Output of a DFT surrogate for possibly hypothetical materials (not simulated directly):

When CoBr2·H2O (Pna21) is calculated with ML-r²SCAN+U+rVV10 (remark: without LO-TO splitting), the top optical phonon is 3604 cm⁻¹.
When ZrGa2ZnN4 (Pc) is calculated with ML-r2SCAN (remark: without LO-TO splitting), the top optical phonon is 731 cm⁻¹.
When Cd2MgMoO6 (Fm-3m) is calculated with ML-r2SCAN (remark: without LO-TO splitting), the top optical phonon is 826 cm⁻¹.
We ran ML-r²SCAN+rVV10 on LaBr2Cl (P21/m) (remark: without LO-TO splitting) and found that its top optical phonon is 217 cm⁻¹.
When ScNiO2 (R-3m) is calculated with ML-r2SCAN (remark: without LO-TO splitting), the top optical phonon is 652 cm⁻¹.
When CuC2NP2Br (P-1) is calculated with ML-r²SCAN+rVV10 (remark: without LO-TO splitting), the top optical phonon is 1981 cm⁻¹.
When CuAg7Te8Se8 (C2/c) is calculated with ML-r²SCAN+rVV10 (remark: without LO-TO splitting), the top optical phonon is 206 cm⁻¹.
We ran ML-r2SCAN on SnCaO3 (Pm-3m) (remark: without LO-TO splitting) and found that its top optical phonon is 699 cm⁻¹.
We ran ML-r²SCANh on SrTaTiRhO7 (Pna21) (remark: without LO-TO splitting) and found that its top optical phonon is 872 cm⁻¹.
When ordered GeTe0.5Se0.5 (R-3m) is calculated with ML-r²SCANh (remark: without LO-TO splitting), the top optical phonon is 170 cm⁻¹.
When Ti3GeO8 (C222) is calculated with ML-r²SCAN+U (remark: without LO-TO splitting), the top optical phonon is 821 cm⁻¹.
We ran ML-r2SCAN on Ca2S2O4 (Pbcm) (remark: without LO-TO splitting) and found that its top optical phonon is 934 cm⁻¹.
When PbBa2Te3 (Immm) is calculated with ML-r²SCAN+rVV10 (remark: without LO-TO splitting), the top optical phonon is 116 cm⁻¹.
We ran ML-r²SCAN+rVV10 on ordered TiCu2Si0.8Ge1.2Se5 (P-1) (remark: without LO-TO splitting) and found that its top optical phonon is 454 cm⁻¹.
When Tl2Ti4Hf3Cl21 (P-6) is calculated with ML-r²SCAN+U+rVV10 (remark: without LO-TO splitting), the top optical phonon is 375 cm⁻¹.
We ran ML-r²SCAN+rVV10 on Tl3In2I5 (C2/m) (remark: without LO-TO splitting) and found that its top optical phonon is 105 cm⁻¹.
When CrBiTeO6 (P3c1) is calculated with ML-r²SCAN+U (remark: without LO-TO splitting), the top optical phonon is 731 cm⁻¹.
When V2Be3O8 (C2) is calculated with ML-r2SCAN (remark: without LO-TO splitting), the top optical phonon is 1017 cm⁻¹.
When SnScNaO4 (P21/c) is calculated with ML-r2SCAN (remark: without LO-TO splitting), the top optical phonon is 704 cm⁻¹.
We ran ML-r²SCANh on ZnB2O4 (Pbcm) (remark: without LO-TO splitting) and found that its top optical phonon is 1304 cm⁻¹.
We ran ML-r2SCAN on Mg2AuZn3 (Fmmm) (remark: without LO-TO splitting) and found that its top optical phonon is 256 cm⁻¹.
We ran ML-r2SCAN on Cu3Ca2O5 (Cmmm) (remark: without LO-TO splitting) and found that its top optical phonon is 629 cm⁻¹.
We ran ML-r2SCAN on TiB3O6 (P63/m) (remark: without LO-TO splitting) and found that its top optical phonon is 1530 cm⁻¹.
We ran ML-r²SCAN+U on CrV4Cs2O12 (P1) (remark: without LO-TO splitting) and found that its top optical phonon is 970 cm⁻¹.
We ran ML-r2SCAN on Os2Y3NdO8 (P63/mmc) (remark: without LO-TO splitting) and found that its top optical phonon is 728 cm⁻¹.
When Tl3UBr2Cl6 (C2/m) is calculated with ML-r²SCAN+rVV10 (remark: without LO-TO splitting), the top optical phonon is 286 cm⁻¹.
We ran ML-r2SCAN on Pb2NdAl3O8 (Pn-3m) (remark: without LO-TO splitting) and found that its top optical phonon is 963 cm⁻¹.
When AlBi2S4I (C2/m) is calculated with ML-r²SCAN+rVV10 (remark: without LO-TO splitting), the top optical phonon is 393 cm⁻¹.
We ran ML-r²SCAN+U on FeCrNbZrO7 (P-1) (remark: without LO-TO splitting) and found that its top optical phonon is 764 cm⁻¹.
When Hf2NiS4 (Cm) is calculated with ML-r2SCAN (remark: without LO-TO splitting), the top optical phonon is 383 cm⁻¹.
When C11H17NO3S (P-1) is calculated with ML-r²SCAN+rVV10 (remark: without LO-TO splitting), the top optical phonon is 3243 cm⁻¹.
We ran ML-r²SCAN+rVV10 on Cd2SrAs2 (P-3m1) (remark: without LO-TO splitting) and found that its top optical phonon is 173 cm⁻¹.